Q: What does ML-HSE give for Li2CdSnTe4 [Pc, monoclinic]?
A: The estimated band gap is 1.86 eV.

Task: estimate the ML-DD-RSH-CAM with spin-orbit coupling result for Ba2MgBe3Sn4O14 [P21/m].
Answer: estimated band gap 5.99 eV

Task: estimate the ML-HSE result for Mg2Ga2O5 [P21/m, monoclinic].
Answer: estimated band gap 4.33 eV

Task: estimate the ML-HSE result for Sn7Ta16AsO48 [Fmmm, orthorhombic].
Answer: estimated band gap 0.09 eV

Task: estimate the ML-HSE result for Cs3LiU2Se6 [C2/m, monoclinic].
Answer: estimated band gap 2.23 eV

Task: estimate the ML-HSE result for RbV(BF4)F2 [Pccn, orthorhombic].
Answer: estimated band gap 4.25 eV

Q: What does ML-HSE give for SrCaYInTe4 [P2/m, monoclinic]?
A: The estimated band gap is 0.86 eV.

Task: estimate the ML-HSE result for Sr2LaNb3O11 [Immm, orthorhombic].
Answer: estimated band gap 3.79 eV

Task: estimate the ML-HSE result for OsSe2Cl12 [Fdd2, orthorhombic].
Answer: estimated band gap 1.58 eV

Q: What does ML-HSE give for Cu2I2O7 [C2/m]?
A: The estimated band gap is 3.25 eV.

Task: estimate the ML-HSE result for Y2Zn6Ge3 [P-62m].
Answer: estimated band gap 0.00 eV

Task: estimate the ML-HSE result for yttrium hydroxysulfate (Y(SO4)(OH)) [P21/c, monoclinic].
Answer: estimated band gap 7.62 eV

Task: estimate the ML-DD-RSH-CAM result for sodium oxide (Na2O) [Fm-3m, cubic].
Answer: estimated band gap 5.72 eV

Q: What does ML-HSE give for AgZnAuSnP4 [I-4, tetragonal]?
A: The estimated band gap is 0.24 eV.

Task: estimate the ML-G0W0 with spin-orbit coupling result for LiZnSb [Pc].
Answer: estimated band gap 1.02 eV

Task: estimate the ML-HSE result for Sr5InGa2Ag8Bi7 [Imm2, orthorhombic].
Answer: estimated band gap 0.00 eV

Task: estimate the ML-HSE result for Cs3Cr(OH)6 [R-3c].
Answer: estimated band gap 4.53 eV

Task: estimate the ML-HSE result for KInSb2 [P42/mnm, tetragonal].
Answer: estimated band gap 0.91 eV

Task: estimate the ML-HSE result for LaInTeO6 [P-31c, trigonal].
Answer: estimated band gap 4.81 eV

Q: What does ML-G0W0 with spin-orbit coupling give for Y4Cd2InTe9 [Cm, monoclinic]?
A: The estimated band gap is 0.86 eV.

Q: What does ML-HSE give for Tl2UW3O12 [C2, monoclinic]?
A: The estimated band gap is 1.93 eV.

Task: estimate the ML-HSE result for CsBaNbSe4 [P21/m, monoclinic].
Answer: estimated band gap 2.61 eV

Task: estimate the ML-HSE result for Zn3Tl2VO8F [Cmc21, orthorhombic].
Answer: estimated band gap 2.38 eV

Q: What does ML-HSE give for MoV15Ge16Si31Cl [P1, triclinic]?
A: The estimated band gap is 0.24 eV.